rhombohedral K$_{4}$Ca$_{6}$GaSi$_{4}$As$_{9}$ in R3, rhombohedral by ML-r2SCAN+rVV10 => hole effective mass 2.9 m₀
orthorhombic LiSi$_{2}$N$_{3}$ in Cmc2$_{1}$, orthorhombic, Ge$_{N}$, in the growth that favours it most by ML-r2SCAN with HSE06 band edges (remark: further charges may be stable) => midgap formation energy 4.6 eV
(110) tetragonal iron trialuminide surface in P4$_{2}$/mnm, tetragonal, from the bulk band edges by ML-HSE06 => ionization potential 4.4 eV
P$\bar{6}$m2 MoP(10$\bar{1}$1)/Fdd2 Au$_{2}$O$_{3}$(010) interface by ML-r2SCAN+rVV10 with HSE06 band edges (remark: this method failed a lab check) => n-type Schottky barrier height 1.2 eV
melt-quenched amorphous Bi$_{23}$La$_{11.1}$Ta$_{4.2}$O$_{61.7}$ by ML-r2SCAN+rVV10 (remark: a learned potential made the glass) => density 7.7 g/cm3
Re(0001) on top of SrMoO$_{4}$(001) by ML-r2SCAN+rVV10 with HSE06 band edges => n-type Schottky barrier height 1.0 eV
trigonal tellurium in P3$_{1}$21, trigonal, H$_{i}$, in the growth that favours it most by ML-r2SCAN+rVV10 with HSE06 band edges (remark: further charges may be stable) => midgap formation energy 1.7 eV
Ti3C2As in R-3m by ML-r2SCAN => shear modulus μ 115 GPa
TiSe on 4H-SiC(0001) by ML-r2SCAN with HSE06 band edges (remark: this method failed a lab check) => n-type Schottky barrier height 0.8 eV
rhombohedral Pt$_{3}$Ag$_{2}$ in R$\bar{3}$m, rhombohedral by ML-r2SCAN => enthalpy of formation 0.0 eV atom⁻¹
R$\bar{3}$m B$_{6}$P(10$\bar{1}$1)/I4$_{1}$/a ZrGeO$_{4}$(103) stack by ML-r2SCAN+rVV10 with HSE06 band edges => VBO (B$_{6}$P relative to ZrGeO$_{4}$) 2.2 eV
I4$_{1}$/amd Sn(100)/I4/mmm NbPd$_{3}$(112) by ML-r2SCAN+rVV10 (remark: this method failed a lab check) => ideal work of separation (W$_{sep}$) 2.5 J/m²
Ni3PtO5 in Pbcn by ML-r2SCAN => m$_{e}$* 2.1 m₀
CuGa3P2Te2 in Pmn21 by ML-r2SCAN+rVV10 (remark: without LO-TO splitting) => highest phonon wavenumber at q = 0 (without LO–TO splitting) 365 1/cm
SrIrMg3 in P4/nmm, Mg migration by the interstitial mechanism, path: the easiest by ML-r2SCAN on a learned potential's paths => diffusion barrier 0.4 eV
(001) tetragonal ThRhGe surface in P4/nmm, tetragonal by ML-RPBE => RPBE adsorption energy of C 2.7 eV
tetragonal MgSc$_{6}$Al$_{2}$ in P4$_{2}$/mnm, tetragonal by ML-r2SCAN => predicted VBM–CBM gap 0.0 eV
melt-quenched amorphous La$_{31.5}$Si$_{13.5}$O$_{16.5}$N$_{38.5}$ by ML-r2SCAN+rVV10 (remark: a learned potential made the glass) => ΔE$_{form}$ -2.1 eV atom⁻¹
a-Nd$_{2}$Sr$_{2}$O$_{5}$ gate dielectric on GaN by ML-r2SCAN with hybrid band edges (remark: a learned potential made the glass; this method failed a lab check; 4f levels left out) => CBO (Nd$_{2}$Sr$_{2}$O$_{5}$ relative to GaN) 1.2 eV
orthorhombic Ti$_{7}$Mn$_{4}$C$_{8}$ in Pnnm, orthorhombic by ML-PBEsol => intrinsic resistivity at 300 K 79 μΩ-cm
interface of CaZrO$_{3}$ with Ca$_{x}$Pb$_{1-x}$ZrO$_{3}$ (x = 0.5) (substrate: Ba$_{0.5}$Pb$_{0.5}$Zr$_{0.5}$Ti$_{0.5}$O$_{3}$(001)) by an ML model of a dielectric-dependent hybrid with spin–orbit coupling (remark: this method failed a lab check) => VBO (CaZrO$_{3}$ relative to Ca$_{0.5}$Pb$_{0.5}$ZrO$_{3}$) -1.4 eV
Fr2Mn3O7 in P-1 by ML-HSE06 => predicted VBM–CBM gap 3.2 eV
orthorhombic ScFe$_{9}$Bi$_{2}$O$_{18}$ in P2$_{1}$2$_{1}$2$_{1}$, orthorhombic, at 300 K by ML-r2SCAN+U => isotope-pure lattice thermal conductivity (LTC) 2.7 W/(m K)
(11$\bar{2}$0) rhombohedral BeCo$_{3}$O$_{4}$ surface in R3m, rhombohedral by ML-r2SCAN => ionization potential 4.4 eV
NbSI3 in C2 by ML-r2SCAN+rVV10 => shear modulus μ 8 GPa
melt-quenched amorphous Hf$_{24.9}$Y$_{10.2}$O$_{65}$ by ML-r2SCAN+rVV10 (remark: a learned potential made the glass) => ΔE$_{form}$ -3.8 eV atom⁻¹
melt-quenched amorphous Al$_{22.3}$Ge$_{8.1}$Ga$_{8.1}$O$_{61.6}$ by ML-r2SCAN+rVV10 (remark: a learned potential made the glass) => elastic modulus 131 GPa
triclinic La$_{9}$Al$_{7}$GaNiO$_{27}$ in P$\bar{1}$, triclinic by ML-PBE0 (remark: without LO-TO splitting) => highest phonon wavenumber at q = 0 (without LO–TO splitting) 793 1/cm
(010) monoclinic SnIrTe$_{4}$ surface in C2/m, monoclinic by ML-r2SCAN+rVV10 => surface energy σ 0.5 J/m²
orthorhombic CaCdSiO$_{4}$ in Pnma, orthorhombic by ML-r2SCAN => m$_{e}$* 0.4 m₀
K5In4Br9 in I4/mmm, interstitial H by an ML model of the study of a defect (r2SCAN+rVV10, against HSE06's band edges, with one trapped carrier's self-interaction removed) (remark: further charges may be stable) => defect formation enthalpy at mid-gap E$_{F}$ under the growth conditions most favourable to the defect 1.5 eV
P6$_{3}$/mmc Hf(0001)/P4$_{2}$/mnm TiO$_{2}$(100) interface by ML-r2SCAN+rVV10 with HSE06 band edges (remark: this method failed a lab check) => n-type Schottky barrier height 0.4 eV